Machine-learning estimates, not calculations

When P21/c MoO2(010) on Pbcn MgNb2O6(100) is calculated with ML-predicted r2SCAN+rVV10 (remark: this method failed a lab check: work of separation), the separation work is 0.81 J/m2.

We ran ML-predicted r2SCAN+rVV10 on cubic LaS(100) grown on cubic CsAu(100) (remark: this method failed a lab check: work of separation) and found that its separation work is 0.65 J/m2.

We ran ML-predicted r2SCAN+rVV10 on cubic ZrRu(111) grown on cubic HfC(100) and found that its separation work is 3.19 J/m2.

We ran ML-predicted r2SCAN+rVV10 on rock-salt HgPo(100) grown on B20 PdGa(100) and found that its separation work is 1.35 J/m2.